Hf3ZrAl4Rh4O20 [Cc] (temperature: 300) was studied in ML-DFT-r2SCAN, where its average lattice thermal conductivity κ_L at 300 K without isotope scattering (Boltzmann transport equation, r2SCAN) equals 9.7 W m⁻¹ K⁻¹.
Sr2SiSe2S2 [Ama2] was studied in ML-DFT-r2SCAN, where its average lattice thermal conductivity κ_L at 300 K without isotope scattering (Boltzmann transport equation, r2SCAN) equals 1.01 W m⁻¹ K⁻¹.
Cu3TaS2Se2 [Cmm2] was studied in ML-r2SCAN+rVV10, where its average lattice thermal conductivity κ_L at 300 K without isotope scattering (Boltzmann transport equation, r2SCAN) equals 5.3 W m⁻¹ K⁻¹.
Within ML-DFT-r2SCAN, Sr3Zr2O7 [Cmc21] (temperature: 300) is found to have an average lattice thermal conductivity κ_L at 300 K without isotope scattering (Boltzmann transport equation, r2SCAN) of 2.29 W m⁻¹ K⁻¹.
Within ML-r2SCAN+rVV10, SnB2S4 [P21/c] is found to have an average lattice thermal conductivity κ_L at 300 K without isotope scattering (Boltzmann transport equation, r2SCAN) of 1.69 W m⁻¹ K⁻¹.
Sr2ZnTe2F2 [P-4m2] (absolute temperature 300 K) was studied in ML-DFT-r2SCAN, where its lattice contribution to thermal conductivity in the isotopically pure limit equals 2.83 W m⁻¹ K⁻¹.
Within ML-r2SCAN+rVV10, ThS2O6 [Pbcn] is found to have an average lattice thermal conductivity κ_L at 300 K without isotope scattering (Boltzmann transport equation, r2SCAN) of 1.84 W m⁻¹ K⁻¹.
Within ML-r2SCAN+rVV10, BaCdS2 [Pc] is found to have an average lattice thermal conductivity κ_L at 300 K without isotope scattering (Boltzmann transport equation, r2SCAN) of 0.92 W m⁻¹ K⁻¹.
Within ML-r2SCAN+rVV10, BaO3 [Pc] (absolute temperature 300 K) is found to have a lattice contribution to thermal conductivity in the isotopically pure limit of 1.49 W m⁻¹ K⁻¹.
Within ML-r2SCAN+rVV10, K2RaTe2 [R-3m] is found to have an average lattice thermal conductivity κ_L at 300 K without isotope scattering (Boltzmann transport equation, r2SCAN) of 1.60 W m⁻¹ K⁻¹.
Nd6CO7 [P312] (at 300 K) was studied in ML-r2SCAN+U, where its lattice contribution to thermal conductivity in the isotopically pure limit equals 2.66 W m⁻¹ K⁻¹.
Within ML-DFT-r2SCAN, Ba2GeSe3F2 [Pnma] is found to have an average lattice thermal conductivity κ_L at 300 K without isotope scattering (Boltzmann transport equation, r2SCAN) of 1.76 W m⁻¹ K⁻¹.
Within ML-DFT-r2SCAN, Y2Te3 (yttrium sesquitelluride) [Fddd] is found to have an average lattice thermal conductivity κ_L at 300 K without isotope scattering (Boltzmann transport equation, r2SCAN) of 2.71 W m⁻¹ K⁻¹.
Within ML-DFT-r2SCAN, FeGaN2 [P3m1] is found to have an average lattice thermal conductivity κ_L at 300 K without isotope scattering (Boltzmann transport equation, r2SCAN) of 110 W m⁻¹ K⁻¹.
Within ML-r2SCAN+U, Li2CoTe2O8 [P-1] (absolute temperature 300 K) is found to have a lattice contribution to thermal conductivity in the isotopically pure limit of 7.5 W m⁻¹ K⁻¹.
Within ML-DFT-r2SCAN, Ba2SrSeO6 [Fm-3m] (absolute temperature 300 K) is found to have a lattice contribution to thermal conductivity in the isotopically pure limit of 3.5 W m⁻¹ K⁻¹.
Within ML-DFT-r2SCAN, MnZrO3 [P21/m] (absolute temperature 300 K) is found to have a lattice contribution to thermal conductivity in the isotopically pure limit of 6.6 W m⁻¹ K⁻¹.
Within ML-r2SCAN+rVV10, Ca2CdZnS4 [I-4] (temperature: 300) is found to have an average lattice thermal conductivity κ_L at 300 K without isotope scattering (Boltzmann transport equation, r2SCAN) of 2.80 W m⁻¹ K⁻¹.
Within ML-r2SCAN+rVV10, La2YScS6 [P21/c] (absolute temperature 300 K) is found to have a lattice contribution to thermal conductivity in the isotopically pure limit of 1.74 W m⁻¹ K⁻¹.
Within ML-DFT-r2SCAN, Bi2TeO6 [P21/c] is found to have an average lattice thermal conductivity κ_L at 300 K without isotope scattering (Boltzmann transport equation, r2SCAN) of 3.13 W m⁻¹ K⁻¹.
Within ML-DFT-r2SCAN, Ca2Al4SeO10 [Pbam] (absolute temperature 300 K) is found to have a lattice contribution to thermal conductivity in the isotopically pure limit of 6.3 W m⁻¹ K⁻¹.
ScSbMo2W2S11 [P4mm] (at 300 K) was studied in ML-r2SCAN+rVV10, where its lattice contribution to thermal conductivity in the isotopically pure limit equals 19.9 W m⁻¹ K⁻¹.
Within ML-DFT-r2SCAN, Ba4TeS3 [Pm-3m] is found to have an average lattice thermal conductivity κ_L at 300 K without isotope scattering (Boltzmann transport equation, r2SCAN) of 3.3 W m⁻¹ K⁻¹.
Ra5SrSe2O12 [I41/a] (temperature: 300) was studied in ML-r2SCAN+rVV10, where its average lattice thermal conductivity κ_L at 300 K without isotope scattering (Boltzmann transport equation, r2SCAN) equals 0.95 W m⁻¹ K⁻¹.